Surrogate-model predictions

surrogate r2SCAN+rVV10 run on Hf₃Si₂(100) deposited on Na₂Se(110) (remark: this method failed a lab check: work of separation) finished: work of separation = 1.34 J/m²
surrogate r2SCAN+rVV10 run on rhombohedral BaTiO₃(11-20) deposited on ZnAl₂O₄(110) finished: work of separation = 2.77 J/m²
surrogate r2SCAN+rVV10 run on R-3m B13C2(0001) on Pnma LaRhO3(110) (remark: this method failed a lab check: work of separation) finished: work of separation = 4.39 J/m²
surrogate r2SCAN+rVV10 run on cubic GeTe(111) deposited on Sr₄P₂O(101) finished: work of separation = 1.03 J/m²